# Learned estimates of DFT results for materials that may not exist (not simulated directly)

Task: estimate the ML-r2SCAN result for ScZn2SbO6 (space group R3).
Answer: gravimetric heat capacity at constant volume (298 K) 0.49 J/(g K)

Q: What does ML-r2SCAN give for Be2C (space group Fm-3m)?
A: The gravimetric heat capacity at constant volume (298 K) is 1.2 J/(g K).

Q: What does ML-r2SCAN+rVV10 give for In4HgSb4Te (space group R3m)?
A: The gravimetric heat capacity at constant volume (298 K) is 0.19 J/(g K).

Task: estimate the ML-r2SCAN result for PdPSb (space group Immm).
Answer: gravimetric heat capacity at constant volume (298 K) 0.27 J/(g K)

Q: What does ML-r2SCAN give for C14H10O8 (space group C2/c)?
A: The gravimetric heat capacity at constant volume (298 K) is 1.0 J/(g K).

Q: What does ML-r2SCAN give for ordered Sr0.75Ca0.25F2 (space group I4/mmm)?
A: The gravimetric heat capacity at constant volume (298 K) is 0.59 J/(g K).

Task: estimate the ML-r2SCAN+rVV10 result for CrSe3 (space group P21/m).
Answer: gravimetric heat capacity at constant volume (298 K) 0.32 J/(g K)

Task: estimate the ML-r2SCAN result for YSnZr (space group P4/nmm).
Answer: gravimetric heat capacity at constant volume (298 K) 0.24 J/(g K)

Q: What does ML-r2SCAN+rVV10 give for SnP2O6F2 (space group P-3m1)?
A: The gravimetric heat capacity at constant volume (298 K) is 0.57 J/(g K).

Q: What does ML-r2SCAN+rVV10 give for InSbS (space group C2/m)?
A: The gravimetric heat capacity at constant volume (298 K) is 0.26 J/(g K).

Task: estimate the ML-r2SCAN+rVV10 result for Al2Ge2AsSe2 (space group P1).
Answer: gravimetric heat capacity at constant volume (298 K) 0.37 J/(g K)

Task: estimate the ML-r2SCAN result for Sb32O47Te (space group P1).
Answer: gravimetric heat capacity at constant volume (298 K) 0.34 J/(g K)

Q: What does ML-r2SCAN give for SrKTlB5 (space group C2/c)?
A: The gravimetric heat capacity at constant volume (298 K) is 0.37 J/(g K).

Q: What does ML-r2SCAN give for Bi2YO4Cl (space group P4/mmm)?
A: The gravimetric heat capacity at constant volume (298 K) is 0.28 J/(g K).

Task: estimate the ML-r2SCAN+rVV10 result for TiZn2Se4 (space group I-4).
Answer: gravimetric heat capacity at constant volume (298 K) 0.33 J/(g K)

Q: What does ML-r2SCAN give for IrMoSc (space group I4/mmm)?
A: The gravimetric heat capacity at constant volume (298 K) is 0.21 J/(g K).

Task: estimate the ML-r2SCAN result for GaYBa2S5 (space group Cmc21).
Answer: gravimetric heat capacity at constant volume (298 K) 0.35 J/(g K)

Task: estimate the ML-r2SCAN+rVV10 result for Cu6Hf3Te4S8 (space group P4/mmm).
Answer: gravimetric heat capacity at constant volume (298 K) 0.29 J/(g K)

Task: estimate the ML-r2SCAN result for Al3TbPb2O8 (space group Pn-3m).
Answer: gravimetric heat capacity at constant volume (298 K) 0.33 J/(g K)

Task: estimate the ML-r2SCAN result for half-Heusler SnRhTa.
Answer: gravimetric heat capacity at constant volume (298 K) 0.18 J/(g K)

Task: estimate the ML-r2SCAN+rVV10 result for C10H8MnN6O4P2 (space group P-1).
Answer: gravimetric heat capacity at constant volume (298 K) 0.89 J/(g K)

Task: estimate the ML-r2SCAN result for CaNb4O11 (space group P6322).
Answer: gravimetric heat capacity at constant volume (298 K) 0.52 J/(g K)

Q: What does ML-r2SCAN+rVV10 give for Y2SeO2 (space group R-3m)?
A: The gravimetric heat capacity at constant volume (298 K) is 0.37 J/(g K).

Q: What does ML-r2SCAN+rVV10 give for Si3Hg3SeS11 (space group Fd-3m)?
A: The gravimetric heat capacity at constant volume (298 K) is 0.35 J/(g K).